compound	space group	functional	surface energy [J/m²]
(011)-oriented SrV3O9 surface	C222_1, no. 20	ML-r2SCAN+U	0.33